Surrogate-model predictions

[ML-HSE06] wurtzite AlN, complex of substitutional Sn on the Al site and the Mg-on-Al substitution at nearest-neighbour separation (remark: shallow levels aren't counted): ε(+1/0) referenced to the valence band edge = 0.23 eV
[surrogate HSE06] α-quartz SiO2, interstitial Li next to C on the Si sublattice (remark: shallow levels aren't counted): thermodynamic charge transition level (0/-1) from the valence band = 5.82 eV
[estimated HSE06] zinc-blende InP [F-43m], As on In's site next to Zn on In's site (remark: shallow levels aren't counted): thermodynamic charge transition level (+1/0) from the valence band = 0.89 eV
[ML-estimated HSE06] β-Ga2O3, one H atom in an interstitial position with the Ta_Ga substitutional defect as its nearest neighbour (remark: shallow levels aren't counted): ε(+2/+1) referenced to the valence band edge = 3.34 eV
[ML-predicted HSE06] bixbyite In2O3 [Ia-3], single C atom replacing O with C on the In sublattice as its nearest neighbour (remark: shallow levels aren't counted): transition level for +4/+3 relative to the VBM = 1.88 eV
[estimated HSE06] hexagonal BN, complex of a C_N substitution and a zinc atom occupying a boron site (remark: shallow levels aren't counted): +2/+1 charge-state transition energy above the VBM = 0.64 eV
[ML-predicted HSE06] 4H-SiC [P63mc], Al atom occupying a Si site next to F on the C site (remark: shallow levels aren't counted): (+2/0) level measured from the valence band maximum = 1.56 eV
[estimated HSE06] monoclinic HfO2 [P21/c], Nb substituting for Hf and a single B atom replacing Hf side by side (remark: shallow levels aren't counted): 0/-1 level relative to the VBM = 4.13 eV
[surrogate HSE06] zinc-blende GaAs [F-43m], nearest-neighbor pair of a Li atom at an interstitial site and As replacing a Ga atom (remark: shallow levels aren't counted): ε(+2/+1) referenced to the valence band edge = 0.24 eV
[ML-HSE06] diamond, Al in place of one C atom next to Pd replacing a C atom (remark: shallow levels aren't counted): energy of the +1/0 transition above the valence band top = 1.97 eV
[ML-predicted HSE06] orthorhombic Si2N2O, O on the Si sublattice paired with one Mg atom in place of a host Si atom at nearest-neighbour distance (remark: shallow levels aren't counted): transition level above valence band (-1/-2) = 3.14 eV
[ML-estimated HSE06] α-Al2O3 [R-3c], interstitial Fe beside W in place of one Al atom (remark: shallow levels aren't counted): position of the +4/+3 level above the VBM = 2.22 eV
[ML-HSE06] bulk 2H-MoS2, nearest-neighbour configuration of Te at a site normally held by S and As at a site normally held by S (remark: shallow levels aren't counted): ε(0/-1) above the valence band maximum = 0.43 eV
[ML-estimated HSE06] cuprite Cu2O, hydrogen interstitial beside silicon in place of one oxygen atom (remark: shallow levels aren't counted): (+1/0) level measured from the valence band maximum = 0.97 eV
[surrogate HSE06] wurtzite GaN, single Ta atom replacing Ga adjacent to one As atom in place of a host Ga atom (remark: shallow levels aren't counted): ε(+1/0) referenced to the valence band edge = 2.87 eV
[estimated HSE06] Hf0.5Zr0.5O2 in hafnia's polar orthorhombic form, with Hf and Zr in alternate (001) planes, Lu-on-Hf substitution directly beside one Li atom in an interstitial position (remark: shallow levels aren't counted): E(0/-2) − E_VBM = 5.34 eV
[ML-estimated HSE06] anatase TiO2, Be_Ti-W_Ti pair (remark: shallow levels aren't counted): energy of the +3/+2 transition above the valence band top = 0.6 eV
[surrogate HSE06] rock-salt MgO, Ge_Mg substitutional defect as a nearest neighbour of the Cu_Mg substitutional defect (remark: shallow levels aren't counted): ε(-1/-3) referenced to the valence band edge = 6.33 eV
[ML-estimated HSE06] cassiterite (SnO2), nearest-neighbor pair of interstitial Co and La in place of one Sn atom (remark: shallow levels aren't counted): ε(+2/+1) − E_V = 0.94 eV
[ML-predicted HSE06] m-ZrO2, C_Zr-Sr_Zr complex (remark: shallow levels aren't counted): thermodynamic +1/0 level above the valence band = 0.65 eV
[surrogate HSE06] β-Si3N4, extra H atom between lattice sites next to Te occupying one N site (remark: shallow levels aren't counted): 0/-2 ionization level above the VBM = 5.36 eV
[surrogate HSE06] diamond-cubic Ge [Fd-3m], nearest-neighbour configuration of Pd on the Ge sublattice and F at an interstitial site (remark: shallow levels aren't counted): E(+1/0) − E_VBM = 0.08 eV
[estimated HSE06] fluorite CeO2, one O atom in place of a host Ce atom immediately neighbouring Mg substituting for Ce (remark: shallow levels aren't counted): transition level above valence band (+2/0) = 1.01 eV
[ML-estimated HSE06] zinc-blende GaP, Cl interstitial next to a vacancy on the Ga sublattice (remark: shallow levels aren't counted): location of ε(+1/0) above the valence band edge = 0.12 eV